Calculated results with some random noise added

1. hexagonal La2O3, 1NN complex of Al on the La sublattice with substitutional Sr on the La site: approximate HSE06 binding energy for E_F pinned at the conduction band's bottom -0.07 eV
2. 4H-SiC, Cl on C's site next to a vacancy of C: approximate HSE06 (remark: Cl_C–v_C(+5) may not be converged) reaction energy gain for Cl_C(+3) + v_C(+2) → Cl_C–v_C(+5) -2.23 eV
3. β-Ga2O3, nearest-neighbour pair of Ge at a site normally held by Ga and a vacancy left by a missing Ga atom: approximate HSE06 (remark: the host may rearrange around v_Ga(-2); v_Ga can rearrange into a lower defect) pair binding energy for a Fermi level at mid-gap 1.7 eV
4. monoclinic HfO2, Al occupying one Hf site and Ba on the Hf sublattice on neighbouring sites: approximate HSE06 (remark: the host may rearrange around Al_Hf–Ba_Hf(-1); the host may rearrange around Ba_Hf(0)) binding energy of the pair in charge state -1 2.35 eV
5. α-quartz SiO2 (space group P3221), B on the Si sublattice paired with interstitial H at nearest-neighbour distance: approximate HSE06 (remark: B_Si–H_i(-2) is lower with its parts further apart; the host may rearrange around B_Si–H_i(-2)) pair binding energy at total charge -2 -1.09 eV
6. monoclinic ZrO2, Hf atom occupying a Zr site next to interstitial O: approximate HSE06 binding energy of the complex formed via Hf_Zr(0) + O_i(-2) → Hf_Zr–O_i(-2) 0.07 eV
7. zinc-blende SiGe, H_i interstitial next to an oxygen interstitial, an ordered alloy: approximate HSE06 binding energy (attraction positive) for H_i(+1) + O_i(0) → H_i–O_i(+1) 0.83 eV
8. wurtzite GaN (space group P63mc), O_N-Sn_Ga complex: approximate HSE06 pair binding energy for a Fermi level at mid-gap -0.7 eV
9. cubic GaAs, Si at a site normally held by As adjacent to the N_As substitutional defect: approximate HSE06 neutral complex dissociation energy -0.01 eV
10. InGaZnO4 (space group P2/m), Li on Zn's site next to a vacancy of O, an ordered alloy: approximate HSE06 binding energy (attraction positive) for Li_Zn(-1) + v_O(+2) → Li_Zn–v_O(+1) 1.29 eV